Estimated by a model fitted to DFT

[ML-r²SCAN+rVV10] P63/mmc Ho(0001) on Pnma Ru4Si3(001): work of separation = 4 J/m²
[ML-r²SCAN+rVV10] R32 Ni3Se2(10-11) on Im-3m Ta(110): work of separation = 3.35 J/m²
[ML-r²SCAN+rVV10] TiAl(101) on AlN(11−20) (wurtzite structure) (remark: this method failed its lab check): work of separation = 2.26 J/m²
[ML-r²SCAN+rVV10] P4/mmm MnIr(112) on I41md TaAs(001): work of separation = 4.61 J/m²
[ML-r²SCAN+rVV10] YGe₃(001) grown on Pt₆Si₅(001): work of separation = 2.49 J/m²
[ML-r²SCAN+rVV10] AlTi₄N₃(0001) grown on Ag(100): work of separation = 3.27 J/m²
[ML-r²SCAN+rVV10] Fm-3m TaN(100) on P63/mmc Ti(10-10): work of separation = 3.89 J/m²
[ML-r²SCAN+rVV10] cubic ZrO₂(110) grown on RbDyO₂(10-14): work of separation = 1.63 J/m²
[ML-r²SCAN+rVV10] Fe₃Al(100) grown on RbGeI₃(100) (remark: this method failed a lab check: work of separation): work of separation = 1.19 J/m²
[ML-r²SCAN+rVV10] Mg(0001) on ReO3(110) (rhenium trioxide structure) (remark: this method has passed no lab check, and failed one on pairs that react): work of separation = 2.16 J/m²
[ML-r²SCAN+rVV10] BiOCl(001) covered by Zn(0001) (remark: this method failed a lab check: a work of adhesion's change between two substrates): work of separation = 0.27 J/m²
[ML-r²SCAN+rVV10] Im-3m Nb(110) on F-43m GaAs(110) (remark: this method failed a lab check: work of separation): work of separation = 2.49 J/m²
[ML-r²SCAN+rVV10] V₃B₂(100) grown on cubic GeTe(100) (remark: this method failed a lab check: work of separation): work of separation = 3.53 J/m²
[ML-r²SCAN+rVV10] Cmcm Hf3AlN(021) on Fm-3m Al(110): work of separation = 2.84 J/m²
[ML-r²SCAN+rVV10] P-3m1 MgBr2(0001) on P63/mmc K3Sb(0001): work of separation = 0.22 J/m²
[ML-r²SCAN+rVV10] Cu₃Ge(001) grown on CsICl₂(01-12) (remark: this method failed a lab check: work of separation): work of separation = 0.44 J/m²